Estimates, from a fitted model

Columns: ML-estimated Debye θ [K]; ML-estimated thermal conductivity [W/(m K)]
Be1 Cl4 Rb2, 181, 0.91
ScCoGa5, 396, 41.1
Hf3 Mn7, 354, 6.9
Rh₀.₉₉Co₀.₀₁, 496, 150
LiCuO3, 474, 6.4
Cd13 Mn1 (#12), 178, 34.3
Mg₃Sb₀.₄₉₇₅Te₀.₀₁As₀.₂₉₈₅Bi₁.₁₉₄, 197, 1.12
Br3 Re7, 221, 12.1